Task: estimate the ML-r2SCAN meta-GGA result for Hf20Mg5Zn6Ag4Pd5 in R-3m.
Answer: interband imaginary permittivity ε″ at 0.75 eV 52

Q: What does ML-r2SCAN + spin-orbit coupling give for potassium thallium indium iodide (KTlIn2I4) in P2/m?
A: The spin splitting ΔE_VB is 0.00 meV.

Task: estimate the ML-r2SCAN meta-GGA result for Ca2CoCuIn4 intermetallic in Amm2.
Answer: worst-axis resistivity scaling figure of merit ρ_0 × λ 30.9 ×10⁻¹⁶ Ω m²

Q: What does ML-r2SCAN+U+rVV10 shifted to the HSE06 gap give for NaTi2BrCl8 in P21/m?
A: The Δn(λ → ∞) is 0.071.

Q: What does ML-r2SCAN meta-GGA give for CoGe2WN5 in Cmc21?
A: The μ_0M_s is 0.002 T.

Q: What does ML-r2SCAN meta-GGA give for Cs4LuAgSn4Po2 in R-3m?
A: The electronic band gap at the r2SCAN level without SOC is 0.94 eV.

Task: estimate the ML-r2SCAN + spin-orbit coupling result for KPb2ClO6 in P21/c.
Answer: valence-band spin-splitting strength α_v 0.0000 eV Å

Task: estimate the ML-r2SCAN meta-GGA result for iridium thallium arsenide (Ir5TlAs) in P4/mmm.
Answer: transverse sound velocity 2.12 km/s

Task: estimate the ML-r2SCAN meta-GGA result for PbHf2SiO8 in I-42m.
Answer: vibrational energy at 0 K 72.9 meV/atom

Q: What does ML-r2SCAN meta-GGA give for RbY(TeO3)Cl2(001) in P-1 (from the bulk band edges)?
A: The conduction band minimum below the vacuum level is 2.17 eV.

Task: estimate the ML-r2SCAN+rVV10 result for glassy Mg0.7Si0.18Sr0.12O1.18 (remark: a learned potential made the glass).
Answer: mean nearest-neighbour bond distance 2.065 Å

Q: What does ML-r2SCAN meta-GGA give for calcium tantalum nitride (CaTa2N4) in Cmcm?
A: The electronic band gap at the r2SCAN level without SOC is 0.63 eV.